Estimates from a network trained on simulations for possibly hypothetical materials

We ran ML-r2SCAN+rVV10 on Ba2Pd3AuTa4 (space group Pmn21) and found that its plasma frequency is 2.67 eV.